Estimates for ideal, clean interfaces

[surrogate r2SCAN+rVV10] P4/nmm Ba2OTe(001) on Fd-3m Gd2Ti2O7(100): interface separation energy = 0.66 J/m²
[surrogate r2SCAN+rVV10] Im-3m Cs(100) on I-4m2 KGa3(112) (remark: this method failed a lab check: work of separation): interface separation energy = 0.82 J/m²